Learned estimates of DFT results for materials that may not exist (not first-principles results):

With ML-r2SCAN, we obtain for Mg14CdZnO16 [Pmmm] a static permittivity of 11.9.
Calculations on TiV2O6 [Cm] with ML-r2SCAN+U and HSE06 yield a static permittivity of 31.3.
With ML-r2SCAN, we obtain for calcium metaniobate [Pbcn] a static permittivity of 18.7.
With ML-r2SCAN, we obtain for sodium orthoniobate [Pmn21] a static permittivity of 5.10.
With ML-r2SCANh, we obtain for K2ThMo3O12 [Pc] a static permittivity of 11.2.
Calculations on barium bismuth niobate [Cmc21] with ML-r2SCAN yield a static permittivity of 81.
With ML-r2SCAN, we obtain for YGa(BO3)2 [C2] a static permittivity of 9.7.
Calculations on BaTiV2S8 [C2/m] with ML-r2SCAN yield a static permittivity of 28.8.
With ML-r2SCAN and r2SCAN+rVV10, we obtain for Na2CeYS4 [P2/m] a static permittivity of 12.4.
With ML-r2SCAN and r2SCAN+rVV10, we obtain for Mg3ZnSe4 [P-43m] a static permittivity of 7.2.
Calculations on Cs3PaS8 [I-42m] with ML-r2SCAN and r2SCAN+rVV10 yield a static permittivity of 8.1.
Calculations on Mg4GeN4 [P-1] with ML-r2SCAN yield a static permittivity of 11.7.
Calculations on NiV2Se2O10 [C2/c] with ML-r2SCAN, with HSE06's ε∞ yield a static permittivity of 13.4.
With ML-r2SCAN+U, we obtain for Sr3Mo2O9 [Cc] a static permittivity of 30.5.
With ML-HSE06, we obtain for CdAlSbS [Pmn21] a static permittivity of 10.2.
Calculations on LiLaP4O12 [P2] with ML-r2SCAN yield a static permittivity of 6.6.